Rough figures, taken from calculations and perturbed at random.

Note on aluminum-vacancy-assisted migration of aluminum-site zirconium in AlN (P6_3mc, No. 186, wurtzite, charge state -2): top of the highest hop in which the guest moves with approximate HSE is about 1.35 eV.
For the electron barrier from the first layer into the second for the Cd0.5Mg0.5S0.9375Te0.0625/In0.375Al0.625As0.9375P0.0625 heterojunction (substrate: InP(110)) (remark: this method failed a lab check: barrier for electrons), the approximate HSE06 with spin–orbit coupling value is 0.2 eV.
Property: shift of the electron barrier; system: P-doped a-Ni0.50(Si,Ge)0.50/Si0.5Ge0.5 contact sample 3 (dopant on Si site 1, layer 4, neighbors: 4 Si); approximate HSE06 with spin–orbit coupling value: about -0.50 eV.
For substitutional P at Si site 4 of atomic layer 1, coordinated to 2 Ti and 3 Ge atoms, at an amorphous Ti0.62(Si,Ge)0.38 contact to Si0.5Ge0.5 (sample 1), the segregation energy from the bulk at the approximate r2SCAN (VASP, relaxed, force limit: 0.01) level of theory is about -1.10 eV.
The segregation energy (from the interior of Si) for Zn_Ge or Zn_Si at the interface between Si and the Si0.75Ge0.25(001) substrate (areal density 1.66 × 10¹⁴ cm⁻²) (remark: the alloy is an ordered stand-in), according to approximate HSE, is about -0.36 eV.
Based on approximate HSE, the binding energy (positive if they attract) (between neutral defects) for Te on As's site next to interstitial H in zinc-blende GaAs (F-43m) is estimated at about 1.32 eV.
Density functional theory with approximate r²SCAN puts the energy relative to the main interface site (in place of Si, in the first atomic layer of Si0.75Ge0.25) for substitutional N on Ge or Si sites at the Si0.75Ge0.25/Si(001) interface (areal density 1.69 × 10¹⁴ cm⁻²) (remark: another sort of site lies lower; the alloy is an ordered stand-in; a nearly equal site gives another shift) at about 0.06 eV.
For TiO2(112) (I4_1/amd) on Bi2Al4O9(010), the approximate r2SCAN+rVV10 with HSE06 band edges conduction offset (film less substrate) is -1.47 eV.
[approximate r2SCAN+rVV10 with HSE06 band edges] The electron barrier from the lower sheet into the upper for MoTeS/SnSe2 bilayer is about 0.08 eV.
